Estimated by a model fitted to DFT

Q: What does ML-HSE give for a nearest-neighbor Fᵢ–v_C pair in carbon in #227 (remark: shallow levels aren't counted)?
A: The transition level ε(2-/3-) measured from the VBM is 4.9 eV.

Q: What does ML-estimated HSE give for Al on Hf's site next to interstitial Cr in HfZrO4 in Pc (an ordered alloy) (remark: shallow levels aren't counted)?
A: The transition level ε(0/-) measured from the VBM is 4.19 eV.

Q: What does ML-predicted HSE give for a nearest-neighbor Y_Hf–In_Si pair in zircon-type hafnium orthosilicate (remark: shallow levels aren't counted)?
A: The transition level ε(-/2-) measured from the VBM is 1.26 eV.

Q: What does ML-predicted HSE give for a nearest-neighbor Ge_Si–Ga_O pair in α-quartz silicon dioxide in #154 (remark: shallow levels aren't counted)?
A: The transition level ε(+/0) measured from the VBM is 3.66 eV.

Q: What does surrogate HSE give for a nearest-neighbor Sc_Hf–B_Hf pair in m-hafnium dioxide (remark: shallow levels aren't counted)?
A: The transition level ε(+/0) measured from the VBM is 0.67 eV.

Task: estimate the surrogate HSE result for a nearest-neighbor Na_Al–Ca_Al pair in wurtzite aluminium nitride in #186 (remark: shallow levels aren't counted).
Answer: transition level ε(2+/+) measured from the VBM 0.12 eV

Task: estimate the ML-HSE result for N on O's site next to interstitial F in cubic Y2O3 in Ia-3 (remark: shallow levels aren't counted).
Answer: transition level ε(2+/+) measured from the VBM 1.83 eV

Q: What does ML-predicted HSE give for a nearest-neighbor Coᵢ–v_O pair in disilicon dinitride oxide in #36 (remark: shallow levels aren't counted)?
A: The transition level ε(-/2-) measured from the VBM is 6.54 eV.

Task: estimate the ML-estimated HSE result for the complex formed by Na in an interstitial position and vanadium substituting for Si in zinc-blende SiGe (ordered arrangement of the alloy atoms) (remark: shallow levels aren't counted).
Answer: transition level ε(+/0) measured from the VBM 0.25 eV

Q: What does ML-estimated HSE give for a nearest-neighbor P_Be–Ca_Be pair in wurtzite beryllia in #186 (remark: shallow levels aren't counted)?
A: The transition level ε(+/-) measured from the VBM is 6.46 eV.

Task: estimate the estimated HSE result for Y on Ga's site next to interstitial H in zinc-blende GaP in F-43m (remark: shallow levels aren't counted).
Answer: transition level ε(+/-) measured from the VBM 1.31 eV

Q: What does ML-predicted HSE give for a nearest-neighbor Re_Ge–B_Ge pair in diamond-cubic germanium in #227 (remark: shallow levels aren't counted)?
A: The transition level ε(2+/+) measured from the VBM is 0.31 eV.

Q: What does ML-predicted HSE give for a nearest-neighbor Crᵢ–N_Si pair in diamond cubic elemental silicon in #227 (remark: shallow levels aren't counted)?
A: The transition level ε(+/0) measured from the VBM is 0.23 eV.

Q: What does ML-estimated HSE give for a nearest-neighbor Kᵢ–Hᵢ pair in zinc-blende gallium(III) arsenide in #216 (remark: shallow levels aren't counted)?
A: The transition level ε(2+/0) measured from the VBM is 0.49 eV.

Task: estimate the estimated HSE result for a nearest-neighbor Cuᵢ–Mo_Al pair in alpha-aluminium oxide (remark: shallow levels aren't counted).
Answer: transition level ε(5+/4+) measured from the VBM 0.89 eV

Task: estimate the ML-estimated HSE result for a nearest-neighbor P_O–N_O pair in alpha-stannous oxide in #129 (remark: shallow levels aren't counted).
Answer: transition level ε(0/-) measured from the VBM 0.33 eV

Task: estimate the ML-estimated HSE result for a nearest-neighbor Mnᵢ–Mg_Zn pair in zinc-blende ZnSe in #216 (remark: shallow levels aren't counted).
Answer: transition level ε(3+/2+) measured from the VBM 0.01 eV

Task: estimate the ML-predicted HSE result for a nearest-neighbor Niᵢ–Ga_In pair in bixbyite indium sesquioxide (remark: shallow levels aren't counted).
Answer: transition level ε(+/0) measured from the VBM 2.46 eV

Task: estimate the ML-HSE result for a nearest-neighbor Crᵢ–Mg_C pair in zinc-blende carborundum (remark: shallow levels aren't counted).
Answer: transition level ε(+/0) measured from the VBM 1.25 eV

Q: What does ML-predicted HSE give for a nearest-neighbor Hᵢ–As_O pair in wurtzite zinc(II) oxide (remark: shallow levels aren't counted)?
A: The transition level ε(+/0) measured from the VBM is 0.9 eV.

Task: estimate the surrogate HSE result for Ba on Zr's site next to Ga on Zr's site in monoclinic ZrO2 in P21/c (remark: shallow levels aren't counted).
Answer: transition level ε(0/-) measured from the VBM 0.84 eV

Task: estimate the estimated HSE result for a nearest-neighbor Sn_Mo–Cl_S pair in molybdenite (molybdenum(IV) sulfide) in #194 (remark: shallow levels aren't counted).
Answer: transition level ε(0/-) measured from the VBM 0.16 eV

Task: estimate the ML-predicted HSE result for a nearest-neighbor W_Al–As_Al pair in rhombohedral lanthanum aluminum oxide (remark: shallow levels aren't counted).
Answer: transition level ε(5+/4+) measured from the VBM 2.63 eV

Q: What does ML-predicted HSE give for a nearest-neighbor Hᵢ–In_Mg pair in rock-salt magnesia (remark: shallow levels aren't counted)?
A: The transition level ε(0/-) measured from the VBM is 6.5 eV.